Estimated by a model fitted to DFT

crystal	functional	remark	work of separation (WoS) [J m⁻²]
TiSe2(0001)/NbB2(10-11)	ML-estimated r²SCAN+rVV10	-	0.69
CoGe(001)/SnSe(111) [Cmcm]	ML-estimated r²SCAN+rVV10	this method failed a lab check: work of separation	1.9
GeSe(100)/RbLuS2(10-14)	ML-estimated r²SCAN+rVV10	-	0.49
PdCoO2(01-12)/Pt2Si(100)	ML-estimated r²SCAN+rVV10	-	1.96
NiSb2(010)/InF3(01-12)	ML-estimated r²SCAN+rVV10	this method failed a lab check: work of separation	0.69
Cu(111)/Cu2SiSe3(010)	ML-estimated r²SCAN+rVV10	this method failed a lab check: work of separation	1.57
I41/amd WB(001) on I4/mcm Hf2Si(001)	ML-estimated r²SCAN+rVV10	-	4.73
Nb3B2(100)/BaPdS2(110)	ML-estimated r²SCAN+rVV10	this method failed a lab check: work of separation	2.37
P4/mmm MnPd(001) on R-3m RbPrSe2(10-14)	ML-estimated r²SCAN+rVV10	this method failed a lab check: work of separation	1.19
Ir(111)/PdAs2(111)	ML-estimated r²SCAN+rVV10	-	3.62
Pt3Si(10-1)/Rb3AuO(110)	ML-estimated r²SCAN+rVV10	this method failed a lab check: work of separation	2.33
Mo2N(001)/Sr2Ge(001)	ML-estimated r²SCAN+rVV10	this method failed a lab check: work of separation	1.57